Surrogate-model predictions for real and hypothetical materials (not simulated directly)

With ML-r²SCAN+rVV10, we obtain for a B3 AlSb(110)/γ-Ca₂GeO₄(010) stack (remark: this method failed a lab check) a work of separation W_sep of 1.03 J/m2.

Calculations on I4/mmm MoSi2(001) on R3m InSe(0001) with ML-r²SCAN+rVV10 (remark: this method failed a lab check) yield a work of separation W_sep of 0.41 J/m2.

Calculations on a monoclinic Ga₄GeO₈(001)/cubic BaSnO₃(100) stack with ML-r²SCAN+rVV10 (remark: this method failed a lab check) yield a work of separation W_sep of 1.64 J/m2.

Calculations on Pm-3m YMg(100) on Fm-3m PtIn2(111) with ML-r²SCAN+rVV10 (remark: this method failed a lab check) yield a work of separation W_sep of 2.54 J/m2.

Calculations on a K2NiF4-type Ba₂ZrS₄(001)/cubic NaCl(110) stack, coincidence cell 3 with ML-r²SCAN+rVV10 (remark: this method failed a lab check) yield a work of separation W_sep of 0.46 J/m2.

Calculations on a cubic CoGa(110)/orthorhombic Sr₂SnS₄(100) stack with ML-r²SCAN+rVV10 (remark: this method failed a lab check) yield a work of separation W_sep of 0.82 J/m2.

Calculations on a hexagonal SrPd₅(112̄1)/cubic ScS(100) stack with ML-r²SCAN+rVV10 (remark: this method failed a lab check) yield a work of separation W_sep of 2.26 J/m2.

Calculations on an orthorhombic Ir₃Si₄(100)/tetragonal SrS₂(001) stack with ML-r²SCAN+rVV10 (remark: this method failed a lab check) yield a work of separation W_sep of 2.21 J/m2.

Calculations on a cubic CsF(100)/rhombohedral GeTe(112̄0) stack with ML-r²SCAN+rVV10 (remark: this method failed a lab check) yield a work of separation W_sep of 0.20 J/m2.

With ML-r²SCAN+rVV10, we obtain for a cubic FeCo(110)/orthorhombic As₂O₅(101) stack (remark: this method failed a lab check) a work of separation W_sep of 2.26 J/m2.

Calculations on a face-centered cubic Th(100)/SnSe(010) (Cmcm) stack with ML-r²SCAN+rVV10 (remark: this method failed a lab check) yield a work of separation W_sep of 1.89 J/m2.

With ML-r²SCAN+rVV10, we obtain for a cubic SrN₂O₆(100)/rhombohedral Ba₃As₂O₈(011̄2) stack (remark: this method failed a lab check) a work of separation W_sep of 0.65 J/m2.